Rough figures, taken from calculations and perturbed at random

* baddeleyite-type HfO₂, barium–fluorine complex (Ba_Hf–F_O): approximate HSE06 (remark: the host may rearrange around Ba_Hf–F_O(+2); a lower state of Ba_Hf–F_O(+2) may be missing; the host may rearrange around Ba_Hf(+1); a lower state of Ba_Hf(+1) may be missing) association energy (> 0 is attractive) for Fermi level at the host's own trapped hole's level 0.37 eV
* 4H-SiC (space group P63mc), Ti on Si's site next to interstitial N: approximate HSE06 (remark: Ti_Si–N_i can rearrange into a lower defect; N_i can rearrange into a lower defect) association energy (> 0 is attractive) for p-type limit, E_F = E_v 0.77 eV
* cubic BAs, carbon–vacancy complex (C_As–Vac_B): approximate HSE06 association energy (> 0 is attractive) for C_As (q = -1) + Vac_B (q = 0) + h⁺ ⇌ (C_As-Vac_B) (q = 0) 1.69 eV
* diamond cubic Si, antimony–tellurium complex (Sb_Si–Te_Si): approximate HSE06 trap level E_t − E_v (+1/+2) 0.29 eV
* zinc-blende ZnSe (space group F4̄3m, #216), aluminum–vacancy complex (Al_Zn–Vac_Zn): approximate HSE06 association energy (> 0 is attractive) for Al_Zn (q = +1) + Vac_Zn (q = -1) ⇌ (Al_Zn-Vac_Zn) (q = 0) 0.27 eV
* alpha-quartz SiO₂, zirconium–copper complex (Zr_Si–Cuᵢ): approximate HSE06 association energy (> 0 is attractive) for p-type limit, E_F = E_v 0.68 eV
* InP (space group F-43m), Pt migration by the interstitial mechanism, zinc-blende, charge 0: approximate HSE06 E_mig for 3D diffusion 1.22 eV
* CuAu-I ordered In₀.₅Ga₀.₅As, tin–tin complex (Sn_In–Sn_In), ordered alloy structure: approximate HSE06 (remark: Sn_In–Sn_In(+2) can rearrange into a lower defect) association energy (> 0 is attractive) for neutral defects -0.25 eV